Output of a DFT surrogate (not calculations)

When BiGaInPt in F-43m is calculated with ML-r2SCAN, the interband ε2 at 0.5 eV is 57.

We ran ML-r2SCAN on VNi14Ti in P4/mmm and found that its spin polarization P of the electric current is 21 %.

When Al₅TaZr₆ in Immm is calculated with ML-r2SCAN, the 650 nm reflectance is 57 %.

We ran ML-r²SCAN+rVV10 on Hf₂Au₂O₅ in C2 (at 300 K) and found that its ω at 90% κph accumulation is 181 1/cm.